Rough figures, taken from calculations and perturbed at random

HfO$_{2}$ (No. 29), O–O complex (O$_{i}$–O$_{i}$) / approximate DFT-HSE06 / transition level (0/−2) below E$_{c}$: 3.64 eV
3C-SiC, O–P complex (O$_{C}$–P$_{Si}$) / approximate DFT-HSE06 / binding energy E$_{b}$ for (O$_{C}$–P$_{Si}$)$^{••}$ from O$_{C}^{•}$ + P$_{Si}^{•}$ (positive means attraction): 0.12 eV
theta-Al$_{2}$O$_{3}$, Mg–vacancy complex (Mg$_{Al}$–V$_{Al}$) / approximate DFT-HSE06 (remark: Mg_Al–v_Al(-3) may not be converged; Mg_Al–v_Al can rearrange into a lower defect) / binding energy E$_{b}$ for (Mg$_{Al}$–V$_{Al}$)′′′ from Mg$_{Al}$′ + V$_{Al}$′′ (positive means attraction): -0.71 eV
HfZrO$_{4}$ (No. 7), Si–Ta complex (Si$_{Hf}$–Ta$_{Hf}$), alloy in an ordered configuration / approximate DFT-HSE06 (remark: some electrons of Si_Hf–Ta_Hf(-2) may be the host's own; some electrons of Si_Hf–Ta_Hf(-4) may be the host's own; Si_Hf–Ta_Hf(-4) may not be converged) / transition level (−2/−4) above E$_{v}$: 5.14 eV